Estimated by a model fitted to DFT

{"compound": "hexagonal La2O3", "space_group": "P-3m1", "system": "Y_La-Na_i pair", "method": "ML-predicted HSE06", "remark": "shallow levels aren't counted", "+1/0 transition level relative to the CBM (downward) [eV]": 0.29}
{"compound": "diamond (C)", "system": "complex of a single Cr atom replacing C and the Be_C substitutional defect at nearest-neighbour separation", "method": "ML-predicted HSE06", "remark": "shallow levels aren't counted", "+1/0 level below the conduction band minimum [eV]": 3.66}
{"compound": "monoclinic HfO2", "system": "Ag_Hf substitutional defect in the first coordination shell of an interstitial Co atom", "method": "ML-HSE06", "remark": "shallow levels aren't counted", "depth of the -1/-2 level below the CBM [eV]": 2.04}